Task: estimate the ML-hybrid DFT (HSE06) result for Be on B's site in Mg8B5N10Br (C2) (remark: further charges may be stable).
Answer: (-/0) level relative to the valence band maximum 1.1 eV